Machine-learning estimates, not calculations

V (110)/MoC (10−11) interface / surrogate r2SCAN+rVV10 (remark: this method has passed no lab check, and failed one on pairs that react) / separation work: 5.15 J/m2
Ga(010) on OsB2(110) (ruthenium diboride structure) / surrogate r2SCAN+rVV10 (remark: this method has passed no lab check, and failed one on pairs that react) / separation work: 2.52 J/m2
Al (001)/B-ended NbB2 (0001) interface / surrogate r2SCAN+rVV10 (remark: this method has passed no lab check, and failed one on pairs that react) / separation work: 2.75 J/m2
LaInO3 (100) grown on Sr2Nb2O7 (010) / surrogate r2SCAN+rVV10 / ideal work of separation (W_sep): 1.05 J/m2
ScAl3 (111) grown on Co2MnGe (110) / surrogate r2SCAN+rVV10 / ideal work of separation (W_sep): 3.45 J/m2
Cmcm ZrGe2(001) on I4/mcm Ta2B(101) / surrogate r2SCAN+rVV10 / ideal work of separation (W_sep): 3.48 J/m2
Fm-3m Au(100) on Fd-3m HfW2(100) / surrogate r2SCAN+rVV10 / ideal work of separation (W_sep): 4.52 J/m2
VB (010) grown on RbI (110) / surrogate r2SCAN+rVV10 (remark: this method failed a lab check: work of separation) / ideal work of separation (W_sep): 0.58 J/m2